Task: estimate the ML-r2SCAN meta-GGA result for the (110) facet of cubic BaPd2Sb (space group Fm-3m).
Answer: work function 2.8 eV

Q: What does ML-HSE06 hybrid DFT give for amorphous As56Ta44 oxide (remark: a learned potential made the glass)?
A: The predicted electronic gap counting tail states is 4.5 eV.

Q: What does ML-r2SCAN meta-GGA give for La2Co3ZnAl4 (space group P-4m2)?
A: The ΔEf is -0.3 eV atom⁻¹.

Task: estimate the ML-r2SCAN+rVV10 result for monoclinic AsAuS2O2 (space group Cc).
Answer: hole effective mass mh* 2.1 m_e

Task: estimate the ML-r2SCAN+rVV10 with HSE06 band edges result for P-31m BaSb2O6(10-11) on R32 Ga7Te10(01-12).
Answer: valence band offset Ev(BaSb2O6) − Ev(Ga7Te10) -3.5 eV

Q: What does ML-r2SCAN+rVV10 with HSE06 band edges give for the LiCl (001)/Ir (111) interface?
A: The electron barrier height is 4.6 eV.

Task: estimate the ML-r2SCAN+rVV10 result for orthorhombic RhW7Se16 (space group Amm2).
Answer: ΔEf -0.5 eV atom⁻¹

Task: estimate the ML-r2SCAN meta-GGA result for cubic HfGeAs (space group F-43m).
Answer: rigidity modulus 51 GPa